Crystal & Space group & Case & Functional & Remark & Result \\
\hline
W2AlLiO8 & P2/c & terbium dopant on a lithium site, in the growth that favours it most & ML-r²SCAN with HSE06 band edges & further charges may be stable & formation energy ΔEf with the Fermi level at the center of the bandgap -1.11 eV \\
Fe2HfSnO6 & P1 & - & ML-HSE06 & - & electronic dielectric constant 4.25 \\
Ga3LaO6 & Cmce & - & ML-HSE06 & - & estimated electronic band gap 4.41 eV \\
nickel hexafluoroantimonate & C2 & - & ML-r²SCAN and r²SCAN+rVV10 & - & electronic dielectric constant 2.25 \\
amorphous B96Si4 oxynitride with 20% N & - & - & ML-r2SCAN & a learned potential made the glass & static dielectric constant ε0 3.90 \\
a-La21.2Hf11.4Y8.1O44.5N14.8 & - & - & ML-r²SCAN+rVV10 & a learned potential made the glass & Young's modulus 92 GPa \\
magnesium molybdate & P2/c & - & ML-r2SCAN & - & ε_elec from r2SCAN 4.51 \\
a-Si35.8Y2.8Al1.6O22.7N37 & - & - & ML-r²SCAN+rVV10 & a learned potential made the glass & Young's modulus 180 GPa \\
PtAl2 on β-Ga2O3(-201) & - & - & ML-r²SCAN with HSE06 band edges & this method failed a lab check & n-SBH -0.23 eV \\
AlGaN (18.75% Al)/In0.125Al0.375Ga0.5N heterojunction grown on AlN(0001) & - & - & ML-HSE06 + spin-orbit coupling & this method failed a lab check & valence band offset Ev(first layer) − Ev(second layer) -0.10 eV \\
Ir2VGa & Fm-3m & (311) surface & ML-r²SCAN+rVV10 & - & workfunction 4.59 eV \\
niobium disulfide/1L molybdenum diselenide junction & - & - & ML-r²SCAN+rVV10 & - & work of adhesion W_adh for rigid separation 0.36 J/m² \\
NbCsS2(10-10) surface & P6_3/mmc & from the bulk band edges & ML-r2SCAN & - & ionization potential 2.57 eV \\
aluminum(111) deposited on rutile-type iridium oxide (101) & - & - & ML-r²SCAN+rVV10 & this method failed a lab check & work of separation 3.87 J/m² \\
SbS2F6 & P2_1/c & at 300 K & ML-r²SCAN+rVV10 & - & isotope-pure lattice thermal conductivity (LTC) 0.77 W/m-K \\
BiAgGe3Te5 & R3m & neutral vacant tellurium site, Te-rich & ML-r2SCAN & - & defect formation enthalpy ΔHf 1.42 eV \\
TlLa3O6(010) surface & C2/c & - & ML-r2SCAN & - & ionization potential 5.30 eV \\
CaMnSe2O8 & R-3 & - & ML-r²SCAN+rVV10 & - & shear modulus 27.8 GPa \\
Mo5Al4Si & P4/mmm & (001) surface & ML-r2SCAN & - & workfunction 4.57 eV \\
cubic MgAu(111)/orthorhombic barium metaniobate (021) interface & - & - & ML-r²SCAN+rVV10 with HSE06 band edges & this method failed a lab check & n-SBH 0.17 eV \\
PuH2P2O6 & P-3m1 & - & ML-r²SCAN+rVV10 & - & effective hole mass 5.6 m0 \\
Ir4Cu4Nb5 & I4/m & neutral vacant iridium site, Ir-rich & ML-r2SCAN & - & defect formation enthalpy ΔHf 2.89 eV \\
ReB2 on GaN(0001) & - & - & ML-r²SCAN with HSE06 band edges & this method failed a lab check & n-SBH 0.01 eV \\
TiZr2N3(103) surface & I4/mmm & - & ML-RPBE & - & *N2 adsorption energy ΔE from RPBE 0.38 eV \\